Calculated results with some random noise added

approximate HSE06 hybrid DFT gives substitutional boron on the beryllium site complexed with substitutional lithium on the beryllium site in wurtzite BeO a binding energy (EF at the VBM, positive if bound) of 0.22 eV. approximate HSE06 hybrid DFT predicts that substitutional silicon on the germanium site complexed with an oxygen vacancy in α-quartz GeO₂ (space group No. 152) (remark: Si_Ge–v_O(+2) may not be converged) has a binding energy (EF at midgap, positive if bound) of -0.96 eV. approximate HSE06 hybrid DFT predicts that Cl on O's site next to F on O's site in wurtzite ZnO (space group P63mc) has a binding energy (neutral defects, positive if bound) of -0.7 eV. approximate HSE06 hybrid DFT predicts that substitutional carbon on the silicon site complexed with substitutional magnesium on the silicon site in alpha-quartz SiO₂ (remark: C_Si–Mg_Si(+2) can rearrange into a lower defect; the host may rearrange around C_Si–Mg_Si(+2); C_Si–Mg_Si can rearrange into a lower defect; the host may rearrange around Mg_Si(+1); a lower state of Mg_Si(+1) may be missing) has a binding energy ((C_Si-Mg_Si)²⁺ from C_Si¹⁺ + Mg_Si¹⁺, positive if bound) of 1.66 eV. approximate HSE06 hybrid DFT gives substitutional lithium on the zinc site complexed with an indium vacancy in InGaZnO₄ (space group No. 10) (alloy with ordered site occupancy) (remark: Li_Zn–v_In(-4) may not be converged; Li_Zn–v_In can rearrange into a lower defect) a binding energy ((Li_Zn-V_In)⁴⁻ from Li_Zn¹⁻ + V_In³⁻, positive if bound) of -1.23 eV. approximate HSE06 hybrid DFT predicts that substitutional sulfur on the arsenic site complexed with substitutional tellurium on the arsenic site in GaAs (remark: the host may rearrange around S_As–Te_As(0)) has a binding energy (EF at the CBM, positive if bound) of -0.05 eV. approximate HSE06 hybrid DFT predicts that substitutional calcium on the gallium site complexed with substitutional sulfur on the nitrogen site in GaN has a binding energy ((Ca_Ga-S_N)⁰ from Ca_Ga¹⁻ + S_N¹⁺, positive if bound) of 0.45 eV. approximate HSE06 hybrid DFT predicts that substitutional germanium on the zirconium site complexed with substitutional lanthanum on the zirconium site in monoclinic ZrO₂ has a binding energy ((Ge_Zr-La_Zr)¹⁻ from Ge_Zr⁰ + La_Zr¹⁻, positive if bound) of 0.97 eV. approximate HSE06 hybrid DFT predicts that substitutional aluminum on the yttrium site complexed with substitutional aluminum on the yttrium site in cubic Y₂O₃ (space group No. 206) has a binding energy ((Al_Y-Al_Y)¹⁻ from Al_Y¹⁻ + Al_Y⁰, positive if bound) of 0.7 eV. approximate HSE06 hybrid DFT predicts that substitutional germanium on the aluminum site complexed with substitutional germanium on the aluminum site in AlN has a binding energy (neutral defects, positive if bound) of 1.61 eV. approximate HSE06 hybrid DFT predicts that substitutional silicon on the hafnium site complexed with substitutional tungsten on the hafnium site in monoclinic HfO₂ (remark: some electrons of Si_Hf(-2) may be the host's own) has a binding energy ((Si_Hf-W_Hf)⁴⁻ from Si_Hf²⁻ + W_Hf¹⁻ + e⁻, positive if bound) of -0.58 eV. approximate HSE06 hybrid DFT predicts that carbon on the silicon site complexed with an interstitial hydrogen atom in 4H-SiC has a binding energy ((C_Si-Hᵢ)¹⁺ from C_Si⁰ + Hᵢ¹⁺, positive if bound) of 1.33 eV. approximate HSE06 hybrid DFT gives substitutional gallium on the aluminum site complexed with substitutional gallium on the aluminum site in theta-Al₂O₃ a binding energy ((Ga_Al-Ga_Al)⁰ from Ga_Al⁰ + Ga_Al⁰, positive if bound) of 0.64 eV. approximate HSE06 hybrid DFT gives a substitutional sulfur impurity complexed with a substitutional sulfur impurity in Si a binding energy ((S_Si-S_Si)¹⁺ from S_Si⁰ + S_Si¹⁺, positive if bound) of 2.47 eV. approximate HSE06 hybrid DFT gives Hf on Si's site next to Mg on Si's site in beta-Si3N4 (space group P63/m) a binding energy ((Hf_Si-Mg_Si)²⁻ from Hf_Si⁰ + Mg_Si²⁻, positive if bound) of 0.34 eV. approximate HSE06 hybrid DFT gives substitutional tantalum on the hafnium site complexed with a native oxygen interstitial in ordered Hf₀.₅Zr₀.₅O₂ (space group No. 7) (alloy with ordered site occupancy) a binding energy ((Ta_Hf-Oᵢ)¹⁺ from Ta_Hf¹⁺ + Oᵢ⁰, positive if bound) of -0.08 eV.